Estimated by a model fitted to DFT

a TbZn (111)/LiOH (001) junction was studied in ML-r²SCAN+rVV10 (remark: this method failed a lab check: work of separation), where its work of separation equals 0.97 J/m².

the B-terminated ScB2 (11−21)/TiAl (101) interface was studied in ML-r²SCAN+rVV10 (remark: this method has passed no lab check, and failed one on pairs that react), where its work of separation equals 4.28 J/m².